Estimates for ideal, clean interfaces

Within ML-r2SCAN+rVV10, P4mm PbTiO3(210) on I-42m Cu2HgSiTe4(001) is found to have a work of separation of 0.87 J/m².
Within ML-r2SCAN+rVV10, the hexagonal LaGa<sub>2</sub>(0001)/tetragonal Ti<sub>5</sub>Te<sub>4</sub>(110) interface is found to have a work of separation of 1.52 J/m².